ML estimates for possibly hypothetical materials (not calculations)

compound & symmetry & functional & volume [Å³ per atom] \\
\hline
C14H12Cl2O6Zn & No. 2 & ML-r2SCAN+rVV10 & 10.2 \\
Cu6CoGeS8 & No. 107 & ML-r²SCAN & 17 \\
VTe2O5 & No. 15 & ML-r2SCAN+rVV10 & 15 \\
PtHf5Pb6S24 & No. 162 & ML-rev-vdW-DF2 & 24 \\